Approximate values from a learned model for real and hypothetical materials (not calculations):

## MgIrGa (space group F-43m)
ML-r²SCAN results
Im ε_inter at ħω = 2 eV: 19.4

## B2 Mo2 Ru5 Si1 (space group P4/mbm)
ML-r²SCAN results
Im ε_inter at ħω = 2 eV: 31.9

## As2 Cu8 Sb3 Zr4 (space group P4/mbm)
ML-r²SCAN results
Im ε_inter at ħω = 2 eV: 20.6

## Ce7Pt3 (space group P63mc)
ML-r²SCAN results
Im ε_inter at ħω = 2 eV: 20.9